Crystal, Symmetry, System, Functional, Remark, Result
Rh (111)/YAlO3 (010) interface, -, -, ML-r²SCAN+rVV10, this method failed a lab check, ideal work of separation 2.1 J m-2
AlRhO3, Pnma, "O vacancy, in the growth that favours it most", ML-r²SCAN with HSE06 band edges, further charges may be stable, E_form (E_F at midgap) 2.4 eV
SmNbO4, C2/c, (010) surface, "ML-BEEF-vdW, on RPBE's structures", -, CO adsorption energy (BEEF-vdW) -0.3 eV
melt-quenched amorphous Si0.53Ba0.31B0.16O0.64N0.64, -, -, ML-r²SCAN+rVV10, a learned potential made the glass, per-atom formation energy -2.1 eV/atom
CuPtIrZr, "Pmmm, orthorhombic", -, ML-r2SCAN, -, unscreened plasma frequency 3.2 eV
Pt, -, dilute Co impurity, ML-r2SCAN, -, ΔH_sol (elemental solute reference) -0.6 eV
Mn4Ge5Al2, "P2/m, monoclinic", -, ML-r2SCAN, -, E_form -0.1 eV/atom
TiN (001)/BaSO4 (100) interface, -, -, ML-r²SCAN+rVV10 with HSE06 band edges, -, Schottky barrier height for electrons 1.9 eV
ZnCdHgTe3, Cmc21, -, ML-HSE06, -, estimated band gap E_g 1.2 eV
AlxGa1−xN (x = 0.875)/In0.1875Al0.0625Ga0.75N (substrate: AlN(0001)), -, -, ML-HSE06 + SOC, this method failed a lab check, CBO (In0.1875Al0.0625Ga0.75N relative to Al0.875Ga0.125N) -1.6 eV
Nb15CoB16, Cmm2, -, ML-r2SCAN, -, electrical resistivity at 300 K 24 μΩ·cm
Ag3K3P2, "R-3m, rhombohedral", K vacancy (V_{K}), ML-r²SCAN+rVV10 with HSE06 band edges, further charges may be stable, (0/-) charge transition level above the VBM 0.1 eV
ScCd2SbO6, "P21/c, monoclinic", -, ML-r2SCAN, -, hole effective mass m_p* 4 m0
ZrSiSe/h-BN monolayer junction, -, -, ML-r²SCAN+rVV10, -, work per unit area to rigidly separate the interface 0.3 J m-2
C19H12BrN3O2, "P-1, triclinic", -, ML-HSE06, -, estimated band gap E_g 3.0 eV
SnIrCa4, "C2/c, monoclinic", "neutral Sn vacancy (V_{Sn}), Sn-rich", ML-r2SCAN, -, ΔE_f 2.4 eV
Sc2SiTe5, "P4/mmm, tetragonal", -, ML-r²SCAN+rVV10, -, estimated band gap E_g 0.0 eV
Sb7O5F11, "C2, monoclinic", -, ML-r2SCAN, -, static relative permittivity 20
largely disordered AlBe on an a-HfO2 substrate, -, -, ML-r2SCAN, a learned potential made the glass, unrelaxed W_ad 2.5 J m-2
Bi2ThGd, "R-3m, rhombohedral", -, ML-PBEsol, -, estimated band gap E_g 0.0 eV
"melt-quenched amorphous SiO2–MgO (78 mol% SiO2, 22 mol% MgO)", -, -, an ML model of a learned potential, -, ρ_mass 2.3 g cm⁻³
PtPd8Ca2, "P4/mmm, tetragonal", -, ML-r2SCAN, -, modulus of rigidity (G) 43 GPa
Hf2W3Ti, R-3m, -, ML-r2SCAN, -, incompressibility 195 GPa
Pt2Cr3N2(10-10) slab, "P63/mmc, hexagonal", -, ML-r2SCAN, -, work function Φ 4.8 eV
Au3CuY2Si4, "P-4m2, tetragonal", -, ML-r2SCAN, -, E_form -0.6 eV/atom
VCu2SiTe4, "I-42m, tetragonal", "vanadium–copper anti-site defect pair, charge: 0", ML-r²SCAN+rVV10, -, defect formation energy E_form of a closely spaced antisite pair 1.6 eV
Cs2Ba3BeF10, P212121, -, ML-HSE06, -, electronic dielectric constant 2.2
"melt-quenched amorphous Al2O3–La2O3–HfO2 (55.2 mol% Al2O3, 17.2 mol% La2O3, 27.6 mol% HfO2)", -, -, ML-r2SCAN, a learned potential made the glass, static dielectric constant ε_0 14
BiSr2K3O6, "C2/m, monoclinic", -, "ML-r²SCAN, quasi-harmonic to first order", -, average linear CTE at 300 K (r2SCAN) 16 ppm/°C
"melt-quenched amorphous Y2O3–MgO–HfO2 (31.6 mol% Y2O3, 39.5 mol% MgO, 28.9 mol% HfO2)", -, -, ML-r²SCAN+rVV10, a learned potential made the glass, mass density ρ_m 5.8 g cm⁻³
Sr4AlZnSbO8, P-1, -, "ML-HSE06, on the structure from r²SCAN", -, electronic dielectric constant 3.5
P41212 Ti5Si4 (101)/P63/mmc Zr2N2S (0001), -, -, ML-r²SCAN+rVV10, this method failed a lab check, ideal work of separation 2.4 J m-2